Surrogate-model predictions

We ran ML-estimated r2SCAN on Zr in interstitial configuration, q = +2 in SiGe (ordered zinc-blende) and found that its migration enthalpy is 1.98 eV.
We ran ML-estimated r2SCAN on interstitial He atoms in fcc Ir and found that its migration barrier is 0.39 eV.